HfO2–Ga interface, with 4.5 O/nm² at the interface by ML-r2SCAN (remark: a learned potential made the glass; this method failed a lab check) -> effective work function 4.3 eV
tetragonal AgZn2SbS4 [I-42m], Zn vacancy by ML-r2SCAN with HSE06 band edges (remark: further charges may be stable) -> transition level above valence band (0/-1) 0.3 eV
triclinic CaZnO2(011) surface [P-1], from the bulk band edges by ML-r2SCAN -> ionization potential 4.9 eV
β-Al0.5In0.25Ga1.25O3/β-Ga1.5In0.5O3 heterojunction grown on β-Ga2O3(010) by an ML model of a dielectric-dependent hybrid+SOC (remark: this method failed a lab check) -> hole barrier from the first layer into the second 0.0 eV
LaRh2/ZnO(0001) interface by ML-r2SCAN -> interface energy -2.9 J/m²
BaPtZnSn2 [P4/nmm] by ML-r2SCAN -> plasma frequency 4.6 eV
NaDySe2 [R-3m], Ta on Dy's site by ML-DD-RSH-CAM (remark: further charges may be stable; 4f levels left out) -> transition level above valence band (+1/0) 2.1 eV
tetragonal HgMg2ZnTe4(111) surface [P-4m2] by ML-RPBE -> adsorption energy of S by RPBE 0.2 eV
orthorhombic FeTcO3(140) surface [Pnma] by ML-r2SCAN+U -> surface energy 1.5 J/m²
tetragonal Y2Co3ZnSi4 [P-4m2] by ML-r2SCAN -> plasma frequency 3.8 eV
monolayer WSe2 on Cu(100) by ML-r2SCAN+rVV10 -> unrelaxed work of separation 0.9 J/m²
Au (gold), dilute Sb solute by ML-r2SCAN -> heat of solution from its element 0.6 eV
C14H12N2O4Pb [P-1] by ML-r2SCAN -> shear modulus 6 GPa
triclinic Mg6Zn6Cd3Si3Se16S5 [P-1] by ML-HSE06 -> predicted band gap 2.8 eV
NbIr3/Cd2SeTe(110) interface by ML-r2SCAN -> interface energy 1.6 J/m²
amorphous In72P5Ta23 by ML-r2SCAN (remark: a learned potential made the glass) -> formation energy 0.2 eV/atom